Al0.8125Ga0.1875P/In0.0625Al0.9375P on GaP(110) / ML-HSE06+SOC (remark: this method failed a lab check) / VBM of the first layer relative to the second layer 0.01 eV
Al0.0625Ga0.9375P0.6875Sb0.3125/AlGaAs (Al content 43.75%), coherently strained to (001)-oriented In0.9625Ga0.0375P / ML-HSE06+SOC (remark: this method failed a lab check) / VBM of the first layer relative to the second layer 0.33 eV
Ga0.0625Al0.9375As0.5P0.5/Al0.8125Ga0.1875As on GaP0.625Sb0.375(001) / ML-HSE06+SOC (remark: this method failed a lab check) / VBM of the first layer relative to the second layer -0.22 eV
CdZnO (Cd content 6.25%)/In0.375Al0.5625Ga0.0625N, coherently strained to (0001)-oriented GaN / ML-HSE06+SOC (remark: this method failed a lab check) / VBM of the first layer relative to the second layer 0.06 eV
In0.0625Ga0.9375As0.6875P0.3125/Al0.375Ga0.625As0.9375Sb0.0625 on GaAs0.875Sb0.125(001) / ML-HSE06+SOC (remark: this method failed a lab check) / VBM of the first layer relative to the second layer 0.06 eV
GaAs/HgMgS (Hg content 31.25%), coherently strained to (001)-oriented In0.375Al0.625As / ML-HSE06+SOC (remark: this method failed a lab check) / VBM of the first layer relative to the second layer 1.63 eV
GaAsP (P content 87.5%)/ZnSe, coherently strained to (001)-oriented GaAs / ML-HSE06+SOC (remark: this method failed a lab check) / VBM of the first layer relative to the second layer 0.62 eV
Hg0.5Cd0.5Se/CdSe0.5Te0.5 on ZnTe(001) / ML-HSE06+SOC (remark: this method failed a lab check) / VBM of the first layer relative to the second layer -0.27 eV
CdSSe (Se content 62.5%)/InAsP (P content 56.25%), coherently strained to (001)-oriented InP / ML-HSE06+SOC (remark: this method failed a lab check) / VBM of the first layer relative to the second layer -0.72 eV
InAlN (In content 12.5%)/AlGaN (Al content 62.5%), coherently strained to (0001)-oriented GaN / ML-HSE06+SOC (remark: this method failed a lab check) / VBM of the first layer relative to the second layer -0.09 eV
In0.5Al0.5As0.1875P0.8125/AlGaAs (Al content 6.25%), coherently strained to (001)-oriented GaAs0.3125P0.6875 / ML-HSE06+SOC (remark: this method failed a lab check) / VBM of the first layer relative to the second layer -0.60 eV
AlSb/Al0.625Ga0.375As0.5Sb0.5, coherently strained to (001)-oriented GaSb / ML-HSE06+SOC (remark: this method failed a lab check) / VBM of the first layer relative to the second layer -0.01 eV